crystal & functional & remark & work per unit area to separate the interface without relaxation [J m⁻²] \\
\hline
OsLa/a-ZrO₂ & ML-r2SCAN & a learned potential made the glass & 3.09 \\
crystalline Hf₃AlC₄/a-ZrO₂, interfacial oxygen 4.5 nm⁻² & ML-r2SCAN & a learned potential made the glass & 4.23 \\